Rough figures, taken from calculations and perturbed at random

approximate HSE06 predicts that a vacant Ge site next to a F atom at an interstitial site in diamond-cubic Ge in Fd-3m has a fixed-charge binding energy (q = -3) of 1.07 eV. approximate HSE06 predicts that a complex of interstitial O and interstitial O in hexagonal La2O3 has a complex binding energy with E_F at the conduction band's bottom of 0.32 eV. approximate HSE06 gives substitutional Ti on the Si site in the first coordination shell of C at a site normally held by Si in 4H-SiC in P63mc a binding energy (positive if they attract) (C_Si(0) + Ti_Si(0) → C_Si–Ti_Si(0)) of 0.02 eV. approximate HSE06 gives an empty Zn lattice site and the V_Zn defect on neighbouring sites in crystalline InGaZnO4, with Ga and Zn ordered in rows (remark: v_Zn–v_Zn can rearrange into a lower defect) a charge-conserving binding energy for v_Zn(-2) + v_Zn(-1) → v_Zn–v_Zn(-3) of -0.19 eV. approximate HSE06 predicts that the 1NN complex of Ga substituting for Zn with the Sn_Zn substitutional defect in wurtzite ZnO has an energy lowering upon pairing, Ga_Zn(+1) + Sn_Zn(+2) → Ga_Zn–Sn_Zn(+3) of -0.57 eV. approximate HSE06 predicts that the O_S-P_S pair in 2H-MoS2 in P63/mmc has an energy gain upon O_S(0) + P_S(-1) → O_S–P_S(-1) of 0.02 eV. approximate HSE06 predicts that substitutional germanium on the aluminum sublattice paired with zirconium at an aluminum site in corundum (Al2O3) has a complex binding energy for total charge 0 of 1.47 eV. approximate HSE06 predicts that the C-on-Si substitution adjacent to the H interstitial in diamond cubic Si in Fd-3m has an association energy for C_Si(0) + H_i(0) → C_Si–H_i(0) of 1.37 eV. approximate HSE06 predicts that a complex of In at a Hf site and Sn at a Hf site in monoclinic HfO2 has a binding energy (positive if they attract) (In_Hf(-1) + Sn_Hf(-2) → In_Hf–Sn_Hf(-3)) of -0.46 eV. approximate HSE06 gives B on Ga's site next to a vacancy of As in zinc-blende GaAs (remark: B_Ga–v_As can rearrange into a lower defect; v_As can rearrange into a lower defect) a complex binding energy, B_Ga(0) + v_As(+1) → B_Ga–v_As(+1) of 0.32 eV. approximate HSE06 predicts that F on O's site next to Hf on Si's site in alpha-quartz SiO2 has a defect-pair binding energy for F_O(-1) + Hf_Si(0) → F_O–Hf_Si(-1) of 1.32 eV.